These calculated values have been blurred a little, so none is exact.

For the Si-B pair (Si_B–B_N) in hexagonal BN, the transition level above valence band (0/-1) expected from approximate PBE0 is 3.3 eV.
Here the transition level above valence band (0/-2) for the Sc-Al pair (Sc_Hf–Al_Zr) in ordered Hf0.5Zr0.5O2 (Pc, ordered alloy phase) (remark: the host may rearrange around Al_Zr–Sc_Hf(0); Al_Zr–Sc_Hf can rearrange into a lower defect) is given by approximate HSE as 1.60 eV.
According to approximate PBE0, the transition level above valence band (-1/-3) for the vacancy-Zn pair (V_In–Zn_Ga) in GaInO4Zn (P2/m, ordered alloy phase) (remark: the host may rearrange around Zn_Ga–v_In(-1); Zn_Ga–v_In can rearrange into a lower defect) equals about 2.91 eV.
For the transition level above valence band (-2/-3) for the Si-Hf pair (Si_N–Hf_Si) in beta-N4Si3 (remark: some electrons of Hf_Si–Si_N(-3) may be the host's own), the approximate r²SCAN value is 4.20 eV.
Turning to S vacancy in 2H-MoS2 (P63/mmc), the approximate r²SCAN transition level above valence band (-1/-2) amounts to about 1.4 eV.
System: the vacancy-Mg pair (V_O–Mg_Zn) in wurtzite OZn (P6_3mc); functional: approximate HSE; transition level above valence band (+2/0): about 1.77 eV.
With exchange and correlation described by approximate HSE, the transition level above valence band (+1/0) for the Si-La pair (Si_Zr–La_Zr) in monoclinic O2Zr (remark: the host may rearrange around La_Zr–Si_Zr(+1)) is 0.79 eV.
We consider the Zn-Ti pair (Zn_Al–Ti_Al) in w-AlN, for which the approximate r²SCAN transition level above valence band (0/-1) is about 4.0 eV.
If approximate r²SCAN is used for the vacancy-C pair (V_Si–C_Si) in 3C-CSi (F-43m) (remark: C_Si–v_Si can rearrange into a lower defect), the resulting transition level above valence band (0/-1) is about 1.66 eV.
